At the ML-r²SCAN level, Ba2Cu2O7TlY (space group P4/mmm) shows a 11 component of the elastic stiffness tensor in Voigt notation of 221 GPa.

According to ML-r²SCAN+rVV10 shifted to the HSE06 gap, the rubidium rhodium sulfide Rb2Rh3S4 (space group Fmmm) has a theoretical maximum power conversion efficiency of a 0.5 μm thick solar cell from direct absorption of 21 %.

At the ML-r²SCAN+rVV10 level, the CrB-type TaB(010)/orthorhombic MoO3(100) interface shows a shortest interatomic distance across the interface of 1.9 Å.

According to ML-r²SCAN+rVV10, the hexagonal K3Bi(10-10)/hexagonal InGaO3(0001) interface has a shortest interatomic distance across the interface of 2.6 Å.

At the ML-r²SCAN+rVV10 level, Ba6Cl4I3N5RhSb (space group P-1) shows an E_CB2 − E_CB1 of 0.3 eV.

At the ML-r²SCAN level, the magnesium osmium oxide Mg3OsO6 (space group R-3) shows a magnetic ordering temperature in the mean-field approximation of 166 K.

At the ML-r²SCAN level, intermetallic HfFe2Rh (space group P4/mmm) shows an average imaginary part of the interband relative permittivity (800–2500 nm) of 31.

According to ML-r²SCAN+U, GeNiO6Y2 (space group I-4) has an electron DOS mass mde of 10 mₑ.